formula	symmetry	method	calculated density [g cm⁻³]
Mn3Zn3C	Fd-3m	ML-GGA-PBEsol	7.92